## CoZrHf4Ge3As4 (space group P4/nmm)
ML-r²SCAN results
zero point energy: 29 meV/atom

## titanium(III) phosphate (space group C2/m)
ML-r²SCAN+U results
zero point energy: 94 meV/atom

## CrHCl (space group P4/nmm)
ML-r²SCAN results
zero point energy: 91 meV/atom

## Nb2Na2O5F2 (space group C2/c)
ML-r²SCAN results
zero point energy: 60 meV/atom

## NiCoFe2AlO7 (space group P1)
ML-r²SCAN+U results
zero point energy: 75 meV/atom

## Cd3Mg2SSe4 (space group C2/m)
ML-r²SCAN+rVV10 results
zero point energy: 27 meV/atom

## HfHgO3 (space group R-3c)
ML-r²SCAN results
zero point energy: 52 meV/atom

## ordered FeSe0.5S0.5 (space group P4mm)
ML-r²SCAN+rVV10 results
zero point energy: 38 meV/atom

## CuBi2O4 (space group P42/m)
ML-r²SCAN+U results
zero point energy: 53 meV/atom

## RaAsF5 (space group Pbcm)
ML-r²SCAN results
zero point energy: 42 meV/atom

## AlCu4Rh (space group F-43m)
ML-r²SCAN results
zero point energy: 35 meV/atom

## Bi6SnTe10 (space group R-3m)
ML-r²SCAN+rVV10 results
zero point energy: 15 meV/atom